# Predictions of a model fitted to DFT for possibly hypothetical materials

[ML-r²SCAN+rVV10 with HSE06 band edges] P42/mnm GeO2(110) on F-43m CdTe(110): Ev(GeO₂) - Ev(CdTe) = -2.86 eV
[ML-r²SCAN+rVV10 with HSE06 band edges] FeBO₃(101̄4)/YPO₄(100) heterointerface: Ev(FeBO₃) - Ev(YPO₄) = 0.45 eV
[ML-r²SCAN+rVV10 with HSE06 band edges] ScAlCO(011̄2)/ThOTe(001) heterointerface: Ev(ScAlCO) - Ev(ThOTe) = 0.88 eV
[ML-r²SCAN+rVV10 with HSE06 band edges] FeSe₂(101)/Ba₂ZrO₄(001) heterointerface: Ev(FeSe₂) - Ev(Ba₂ZrO₄) = 0.19 eV
[ML-r²SCAN+rVV10 with HSE06 band edges] Hf₂N₂S(011̄1)/TiO₂(110) [P4₂/mnm] heterointerface: Ev(Hf₂N₂S) - Ev(TiO₂) = 2.47 eV
[ML-r²SCAN+rVV10 with HSE06 band edges] Fm-3m CdF2(111) on P-3m1 SnS2(0001): Ev(CdF₂) - Ev(SnS₂) = -1.97 eV
[ML-r²SCAN+rVV10 with HSE06 band edges] CaO₂(001)/Bi₂Se₃(0001) heterointerface: Ev(CaO₂) - Ev(Bi₂Se₃) = -0.60 eV
[ML-r²SCAN+rVV10 with HSE06 band edges] Nd₂O₂S(011̄1)/ScAlO₃(110) heterointerface (remark: 4f levels left out): Ev(Nd₂O₂S) - Ev(ScAlO₃) = 1.50 eV
[ML-r²SCAN+rVV10 with HSE06 band edges] trigonal GeO₂(101̄1)/PtS(110) heterointerface: Ev(GeO₂) - Ev(PtS) = -2.91 eV
[ML-r²SCAN+rVV10 with HSE06 band edges] monoclinic Ga₂O₃(100)/Ge(110) heterointerface: Ev(Ga₂O₃) - Ev(Ge) = -3.46 eV
[ML-r²SCAN+rVV10 with HSE06 band edges] Ba₂ZnSb₂(010)/GaSb(100) heterointerface: Ev(Ba₂ZnSb₂) - Ev(GaSb) = -0.32 eV
[ML-r²SCAN+rVV10 with HSE06 band edges] Ca₃GeO(121)/CaGa₄O₇(110) heterointerface, coincidence cell 2: Ev(Ca₃GeO) - Ev(CaGa₄O₇) = 4.56 eV